Surrogate-model predictions for possibly hypothetical materials.

With ML-r2SCAN+rVV10, we obtain for the potassium barium bismuth telluride KBa₇Bi₃Te₃ in R3 (remark: without LO-TO splitting) a maximum zone-center phonon frequency (no LO-TO splitting) of 122 1/cm. With ML-r2SCAN meta-GGA, we obtain for the nickel silicide NiSi₉ in P3̄ (remark: without LO-TO splitting) a maximum zone-center phonon frequency (no LO-TO splitting) of 483 1/cm. Calculations on In₂Na₂Se₆Si in Cc with ML-r2SCAN+rVV10 (remark: without LO-TO splitting) yield a maximum zone-center phonon frequency (no LO-TO splitting) of 442 1/cm. With ML-r2SCAN meta-GGA, we obtain for AgAsP in P2₁/c (remark: without LO-TO splitting) a maximum zone-center phonon frequency (no LO-TO splitting) of 411 1/cm. Calculations on the calcium gallium aluminum selenide CaGaAlSe₄ in I4̄ with ML-r2SCANh (remark: without LO-TO splitting) yield a maximum zone-center phonon frequency (no LO-TO splitting) of 372 1/cm. Calculations on CrCu₁₂FeO₃₀Ta₆ in Cmcm with ML-r2SCAN meta-GGA (remark: without LO-TO splitting) yield a maximum zone-center phonon frequency (no LO-TO splitting) of 824 1/cm. With ML-r2SCAN+U, we obtain for the gallium niobium oxide GaNb₃O₉ in Cc (remark: without LO-TO splitting) a maximum zone-center phonon frequency (no LO-TO splitting) of 976 1/cm. Calculations on the radium magnesium neptunium oxide Ra₂MgNpO₆ in Fm3̄m with ML-r2SCANh (remark: without LO-TO splitting) yield a maximum zone-center phonon frequency (no LO-TO splitting) of 697 1/cm. Calculations on ClH₃Sr₂ in P3̄m1 with ML-r2SCAN meta-GGA (remark: without LO-TO splitting) yield a maximum zone-center phonon frequency (no LO-TO splitting) of 986 1/cm. With ML-r2SCAN+U, we obtain for lanthanum ferrite (LaFeO₃) in Pnma (remark: without LO-TO splitting) a maximum zone-center phonon frequency (no LO-TO splitting) of 663 1/cm. Calculations on Hf₂N₂S in P3̄m1 with ML-r2SCAN meta-GGA (remark: without LO-TO splitting) yield a maximum zone-center phonon frequency (no LO-TO splitting) of 616 1/cm. Calculations on Be2B2O5 in Pbcn with ML-r2SCAN+rVV10 (remark: without LO-TO splitting) yield a maximum zone-center phonon frequency (no LO-TO splitting) of 1394 1/cm. Calculations on Pt₄S₃Se in P4̄m2 with ML-r2SCAN meta-GGA (remark: without LO-TO splitting) yield a maximum zone-center phonon frequency (no LO-TO splitting) of 457 1/cm. With ML-r2SCAN meta-GGA, we obtain for Ca₂GaLa₂Po₄Te₄Y in Cm (remark: without LO-TO splitting) a maximum zone-center phonon frequency (no LO-TO splitting) of 196 1/cm. Calculations on the strontium silver arsenide SrAgAs in P6̄2m with ML-r2SCAN meta-GGA (remark: without LO-TO splitting) yield a maximum zone-center phonon frequency (no LO-TO splitting) of 174 1/cm. Calculations on manganese(III) carbonate (Mn₂(CO₃)₃) in P1̄ with ML-PBEsol+U (remark: without LO-TO splitting) yield a maximum zone-center phonon frequency (no LO-TO splitting) of 1606 1/cm. Calculations on FH₄P in P4/nmm with ML-r2SCAN+rVV10 (remark: without LO-TO splitting) yield a maximum zone-center phonon frequency (no LO-TO splitting) of 2747 1/cm. Calculations on gallium(III) sulfide (Ga₂S₃) in Cc with ML-r2SCAN+rVV10 (remark: without LO-TO splitting) yield a maximum zone-center phonon frequency (no LO-TO splitting) of 416 1/cm. Calculations on CaFe2Bi2F14 in Cm with ML-r2SCAN meta-GGA (remark: without LO-TO splitting) yield a maximum zone-center phonon frequency (no LO-TO splitting) of 589 1/cm. Calculations on K2Nb2Si3Ge3O18 in I4mm with ML-r2SCAN meta-GGA (remark: without LO-TO splitting) yield a maximum zone-center phonon frequency (no LO-TO splitting) of 1105 1/cm. Calculations on Ag₈As₄NaO₁₆Rb₃ in P1̄ with ML-r2SCAN+rVV10 (remark: without LO-TO splitting) yield a maximum zone-center phonon frequency (no LO-TO splitting) of 841 1/cm. Calculations on Be₂GeN₂O in P3m1 with ML-r2SCAN meta-GGA (remark: without LO-TO splitting) yield a maximum zone-center phonon frequency (no LO-TO splitting) of 920 1/cm. With ML-r2SCAN+U, we obtain for GeMnO₆Te in P3̄1c (remark: without LO-TO splitting) a maximum zone-center phonon frequency (no LO-TO splitting) of 716 1/cm. With ML-PBEsol+U, we obtain for CdZrF₆·5H₂O in C2 (remark: without LO-TO splitting) a maximum zone-center phonon frequency (no LO-TO splitting) of 3539 1/cm. Calculations on the calcium scandium molybdenum oxide Ca₂ScMoO₆ in P2₁/c with ML-r2SCAN+U (remark: without LO-TO splitting) yield a maximum zone-center phonon frequency (no LO-TO splitting) of 787 1/cm. Calculations on pyrochlore neodymium ruthenate with ML-r2SCAN meta-GGA (remark: without LO-TO splitting) yield a maximum zone-center phonon frequency (no LO-TO splitting) of 665 1/cm. With ML-r2SCAN meta-GGA, we obtain for the cesium thallium silver fluoride CsTlAg₂F₆ in R3 (remark: without LO-TO splitting) a maximum zone-center phonon frequency (no LO-TO splitting) of 425 1/cm. With ML-r2SCAN meta-GGA, we obtain for Zr₂InNi₃Ag intermetallic in Pma2 (remark: without LO-TO splitting) a maximum zone-center phonon frequency (no LO-TO splitting) of 241 1/cm. Calculations on the scandium silver selenide ScAg₃Se₃ in R3̄ with ML-r2SCAN meta-GGA (remark: without LO-TO splitting) yield a maximum zone-center phonon frequency (no LO-TO splitting) of 225 1/cm. Calculations on the barium calcium zinc arsenide BaCaZnAs₂ in P2 with ML-r2SCAN+rVV10 (remark: without LO-TO splitting) yield a maximum zone-center phonon frequency (no LO-TO splitting) of 246 1/cm. With ML-r2SCAN+U+rVV10, we obtain for the potassium cobalt iodide K₂CoI₄ in P2₁/c (remark: without LO-TO splitting) a maximum zone-center phonon frequency (no LO-TO splitting) of 200 1/cm. Calculations on Ba₂CO₄ in P2₁2₁2₁ with ML-r2SCAN meta-GGA (remark: without LO-TO splitting) yield a maximum zone-center phonon frequency (no LO-TO splitting) of 1490 1/cm.